# Learned estimates of DFT results for real and hypothetical materials (not simulated directly)

Task: estimate the ML-DFT (r2SCAN) result for Ga₄C₃ (R3̄c, rhombohedral).
Answer: G 100 GPa

Q: What does ML-DFT-PBEsol give for WZn12 (Im-3)?
A: The G is 56 GPa.

Q: What does ML-DFT (r2SCAN) give for Co2Pt5Cu2 (P-3m1)?
A: The G is 88 GPa.

Q: What does ML-DFT (r2SCAN) give for ZnFe₅NiB₄ (Cm, monoclinic)?
A: The G is 119 GPa.

Q: What does ML-DFT (r2SCAN) give for Sn₃O₅Te (C2/m, monoclinic)?
A: The G is 31 GPa.

Q: What does ML-DFT (r2SCAN) give for Ti2Cr2C3 (C2/m)?
A: The G is 140 GPa.

Q: What does ML-DFT (r2SCAN) give for Th3Fe14Ge3C12 (P4/n)?
A: The G is 87 GPa.

Q: What does ML-r2SCAN+rVV10 give for Cs₂FeMoS₄ (Fddd, orthorhombic)?
A: The G is 10 GPa.

Q: What does ML-DFT (r2SCAN) give for Li₃Zr₃Se₄S₂ (Fddd, orthorhombic)?
A: The G is 42 GPa.

Task: estimate the ML-r2SCAN+rVV10 result for Lu₃BiSb₂ (P3̄m1, trigonal).
Answer: G 43 GPa

Q: What does ML-DFT (r2SCAN) give for La₃CoAg (Cmcm, orthorhombic)?
A: The G is 13 GPa.

Q: What does ML-DFT (r2SCAN) give for Mg₅ZnS₆ (C2/m, monoclinic)?
A: The G is 56 GPa.

Task: estimate the ML-DFT (r2SCAN) result for La₄Sn₂As (I4̄2d, tetragonal).
Answer: G 26 GPa

Q: What does ML-DFT-PBEsol give for AlIrW₄ (Fddd, orthorhombic)?
A: The G is 138 GPa.

Task: estimate the ML-DFT (r2SCAN) result for CaCu₄Ag (R32, rhombohedral).
Answer: G 34 GPa

Q: What does ML-DFT (r2SCAN) give for Pa3Sr (I4/mmm)?
A: The G is 30 GPa.